Crystal; Symmetry; Functional; αs (opaque sample) [%]
RhNiZnSn; P2/c; ML-r²SCAN; 42.1
orthorhombic Sc-Ir-Al compound Sc₅Ir₆Al; Immm, No. 71; ML-r²SCAN; 39.8